Values estimated by a neural network for materials that may not exist (not first-principles results)

compound & space group & system & method & remark & result \\
\hline
Ta$_5$Pd & C2/m, no. 12 & - & ML-r²SCAN, quasi-harmonic to first order & - & average linear CTE at 300 K (r2SCAN) 6.5 10⁻⁶/K \\
BaLa$_2$Ti$_4$Nb$_2$O$_{17}$ & Pnma, no. 62 & - & ML-r²SCAN+U & - & average electron effective mass 1.21 m0 \\
MnP6O8(SO4)2 & P-1 & (001) surface, from the bulk band edges & ML-HSE06 & - & ionization energy 7.81 eV \\
Fm-3m Al(110) on Cmcm ScGe2(010) & - & - & ML-r²SCAN+rVV10 & this method failed a lab check & W$_{sep}$ 2.36 J m-2 \\
Ra4Na3Nb3Ir6O25 & P1 & - & ML-r²SCAN & without LO-TO splitting & highest Γ-point phonon frequency 791 cm-1 \\
a-Al$_2$O$_3$/SnTa interface, with 2 O/nm² at the interface & - & - & ML-r²SCAN & a learned potential made the glass & work of adhesion W$_{ad}$ for rigid separation 1.18 J m-2 \\
V$_3$Se$_2$ & P4/m, no. 83 & one selenium and one vanadium atom with their lattice sites swapped, charge: 0 & ML-r²SCAN & - & formation energy of a close antisite pair 4.77 eV \\
YTaO$_4$(010) with a CuZn(110) overlayer & - & - & ML-r²SCAN+rVV10 with HSE06 band edges & - & E$_c$ − E$_F$ at the interface 1.19 eV \\
YP5 & P21/m & C on P's site & ML-HSE06 & further charges may be stable & (0/−) level relative to the valence band maximum 0.25 eV \\
Ca$_6$CrSe$_3$S$_5$ & P6$_3$/mmc, no. 194 & - & ML-r²SCAN+rVV10 & - & predicted E$_g$ 0.10 eV \\
amorphous SiO$_2$–HfO$_2$ dielectric stack incorporating a layer of Li–Te–O with cation fractions of 75% Li and 25% Te & - & - & ML-r²SCAN & a learned potential made the glass; this method failed a lab check; the HfO2 is largely crystalline & threshold voltage shift -0.940 V \\
TiP$_3$N$_6$ & P2$_1$2$_1$2, no. 18 & - & ML-r²SCAN+rVV10 & - & formation energy per atom -0.79 eV per atom \\
ScTi$_2$NiIr$_2$Al$_3$ & Amm2, no. 38 & Sc vacancy hopping, path: the easiest & ML-r²SCAN on a learned potential's paths & - & activation energy for migration 1.98 eV \\
Ni8Hg6Te & P4/mmm & - & ML-r²SCAN & - & incompressibility 109 GPa \\
LuCuCoSi$_2$ & I$\bar{4}$m2, no. 119 & - & ML-r²SCAN & - & electron-phonon resistivity at 300 K 12.5 uOhm cm \\
Rb2Ge2S5 & C2/c & interstitial H, in the growth that favours it most & ML-r²SCAN+rVV10 with HSE06 band edges & further charges may be stable & formation energy for E$_F$ in the middle of the band gap 1.29 eV \\